{"compound": "dysprosium silver germanide Dy3Ag3Ge8", "space_group": "Immm, no. 71", "system": "(001) face", "method": "ML-r2SCAN", "work function [eV]": 4.1}
{"compound": "Cs2Cu2ThTe4", "space_group": "C2/m", "method": "ML-r2SCAN+rVV10", "hole mass [m_e]": 0.7}
{"compound": "RhGe on c-BN(001)", "method": "ML-r2SCAN", "interface energy [J/m²]": 4.7}
{"compound": "Al0.6875Ga0.3125As0.875P0.125/Al0.125Ga0.875As0.875Sb0.125 heterostructure (substrate: GaAs(001))", "method": "ML-HSE06+SOC", "remark": "this method failed a lab check", "electron barrier from the first layer into the second [eV]": -0.1}
{"compound": "ZnGeO3", "space_group": "R-3", "system": "Cl on O's site", "method": "ML-HSE06", "remark": "further charges may be stable", "transition level above valence band (+1/0) [eV]": 4.4}
{"compound": "erbium nickel scandium oxide ErNi2ScO5", "space_group": "F222, no. 22", "system": "(100) face, from the bulk band edges", "method": "ML-r2SCAN+U", "remark": "4f levels left out", "ionization potential [eV]": 5.3}
{"compound": "lanthanum cadmium arsenide LaCd3As3", "space_group": "P63/mmc, no. 194", "system": "C(As) defect", "method": "ML-r2SCAN with HSE06 band edges", "remark": "further charges may be stable", "transition level above valence band (0/-1) [eV]": 0.0}
{"compound": "Ca3Ag8", "space_group": "Im-3m", "method": "ML-r2SCAN", "energy of formation [eV per atom]": -0.2}
{"compound": "RhPtIn4 intermetallic", "space_group": "P4mm, no. 99", "system": "(110) face", "method": "ML-r2SCAN", "adsorption energy of F by r2SCAN [eV]": -0.6}
{"compound": "CaTiO3(100) [Pnma]/FeSi2(010) [Cmce]", "method": "ML-r2SCAN+rVV10 with HSE06 band edges", "valence offset (film less substrate) [eV]": -3.3}
{"compound": "film of Pt3Sn(111) on Ta3N5(011)", "method": "ML-r2SCAN+rVV10 with HSE06 band edges", "electron barrier [eV]": 0.4}
{"compound": "YPt2Ge", "space_group": "Pnma", "system": "(110) surface", "method": "ML-r2SCAN+rVV10", "work function [eV]": 4.3}
{"compound": "ScPt3 on In2AsP(001)", "method": "ML-r2SCAN", "interface energy [J/m²]": 0.5}
{"compound": "amorphous Si–B–Zn–O (28.5 at.% Si, 3.8 at.% B, 2.4 at.% Zn and 65.2 at.% O)", "method": "ML-r2SCAN+rVV10", "remark": "a learned potential made the glass", "density [g/cm³]": 2.3}
{"compound": "beryllium gallium selenide BeGa2Se4", "space_group": "Pmn21, no. 31", "system": "(100) face", "method": "ML-r2SCAN", "ionization potential [eV]": 6.1}
{"compound": "amorphous InSbSeS (atomic ratio In:Sb:Se:S = 63:18:11:8)", "method": "ML-r2SCAN+rVV10", "remark": "a learned potential made the glass", "formation energy [eV/atom]": -0.2}
{"compound": "film of Mo(110) on AlPO4(10−12)", "method": "ML-r2SCAN+rVV10 with HSE06 band edges", "electron barrier [eV]": 2.8}
{"compound": "In0.8125Ga0.1875As0.8125Sb0.1875/In0.75Al0.1875Ga0.0625As0.75Sb0.25 heterostructure (substrate: GaAs(001))", "method": "ML-HSE06+SOC", "remark": "this method failed a lab check", "electron barrier from the first layer into the second [eV]": 0.2}
{"compound": "amorphous AlTeS (atomic ratio Al:Te:S = 37:28:35)", "method": "ML-r2SCAN with HSE06's shift", "remark": "a learned potential made the glass; this method failed a lab check", "predicted Tauc gap [eV]": 1.8}
{"compound": "monolayer SnO on 1T-TaS2", "method": "ML-r2SCAN+rVV10 with HSE06 band edges", "remark": "this method failed a lab check", "electron barrier [eV]": 2.8}
{"compound": "copper phosphide CuP10", "space_group": "Pna21, no. 33", "system": "(120) face", "method": "an ML model of the study of adsorption in HSE06+D4 (starting from r2SCAN+rVV10's structures)", "adsorption energy of S by HSE06+D4 [eV]": 0.1}
{"compound": "Pd14CuIn intermetallic", "space_group": "Amm2, no. 38", "method": "ML-r2SCAN", "bulk modulus [GPa]": 175}
{"compound": "silver bismuth zirconium sulfide AgBiZrS4", "space_group": "Imma, no. 74", "system": "(110) face", "method": "ML-r2SCAN+rVV10", "surface energy [J/m²]": 0.6}
{"compound": "manganese iron silicide Mn2FeSi", "space_group": "Fm-3m, no. 225", "method": "ML-r2SCAN", "mean linear thermal expansion at 300 K [ppm/K]": 12}
{"compound": "samarium silver germanide Sm2AgGe3", "space_group": "P63/mmc, no. 194", "method": "ML-r2SCAN", "energy of formation [eV per atom]": -0.7}
{"compound": "InAs/Al0.5625Ga0.4375Sb heterostructure (substrate: InAs(110))", "method": "ML-HSE06+SOC", "remark": "this method failed a lab check", "electron barrier from the first layer into the second [eV]": 1.3}
{"compound": "film of Nb(110) on YB6(111)", "method": "ML-r2SCAN+rVV10", "remark": "this method failed a lab check", "work of separation [J/m²]": 3.4}
{"compound": "CaMg3Pd4Se8O32", "space_group": "Pc", "method": "ML-r2SCAN", "mean electron mass [electron masses]": 11}
{"compound": "CaMg2N2(0001) [P-3m1]/GaAs(110) [F-43m]", "method": "ML-r2SCAN+rVV10 with HSE06 band edges", "valence offset (film less substrate) [eV]": 0.1}
{"compound": "thallium gallium tungsten oxide TlGaWO6", "space_group": "P321, no. 150", "method": "ML-HSE06", "energy of formation [eV per atom]": -1.6}
{"compound": "Pm-3m Ca3BiN(100) on Pnnm FeSe2(001)", "method": "ML-r2SCAN+rVV10 with HSE06 band edges", "valence offset (film less substrate) [eV]": 0.9}
{"compound": "LiOH(001) [P4/nmm]/Te(10-10) [P3121]", "method": "ML-r2SCAN+rVV10 with HSE06 band edges", "valence offset (film less substrate) [eV]": -1.9}